Wherever a method is named below, the value is a machine-learned estimate of what it would give, not a calculation or measurement. Some random noise has been added.

The ML-DFT-HSE06 value of the interstitial binding energy (relative to the existing neutral cluster and a distant neutral interstitial, positive if bound) for a monovacancy with three Sn substituted in its first shell in elemental silicon-I after capturing one W atom in an interstitial position is about 2.2 eV.
ML-DFT-r2SCAN puts the dopant segregation energy (positive if the dopant prefers the semiconductor interior to every interface site) for substitutional Be at an interface site in the HfZn2/Si(110) stack (remark: an idealized interface) at about -1.9 eV.
For the separation energy per unit area (after relaxation, impurity kept on the side that minimizes the energy) of a film of Cu(111) on Zr-terminated ZrB2(0001) (aluminium diboride type) with 6.6 Ti atoms per square nanometre at the interface (remark: not checked against measurements), ML-DFT-r2SCAN yields 3.7 J m-2.
Going by ML-DFT-r2SCAN, the interface segregation energy (referenced to the dopant inside the semiconductor, negative if the best interface site attracts it) for the Bi-on-Si substitution at the interface that Si(110) forms with Pt (fcc) (remark: an idealized interface) should be about -2.1 eV.
